Predictions of a model fitted to DFT

- Sc₃Rh₄Al intermetallic [P2₁/m, monoclinic]: ML-r2SCAN meta-GGA shear modulus G 61 GPa
- yttrium magnesium selenide (Y₆MgSe₈) [Fm-3m, cubic]: ML-r2SCAN meta-GGA shear modulus G 43.2 GPa
- Pr₂C₂Te [P-1, triclinic]: ML-r2SCAN meta-GGA shear modulus G 31.1 GPa
- mercury zirconium nitride (HgZr₄N₃) [R3m, rhombohedral]: ML-r2SCAN meta-GGA shear modulus G 100 GPa
- Ca₁₅Si₄Ag₂Te₆ [P-1, triclinic]: ML-r2SCAN meta-GGA shear modulus G 23.0 GPa
- C₂₁H₁₅NS [P-1, triclinic]: ML-r2SCAN meta-GGA shear modulus G 4.35 GPa
- indium lead antimonide (InPb₃Sb) [C2/m, monoclinic]: ML-r2SCAN+rVV10 shear modulus G 11.5 GPa
- ZrPd₂Cu₆ intermetallic [C2/m, monoclinic]: ML-r2SCAN meta-GGA shear modulus G 50 GPa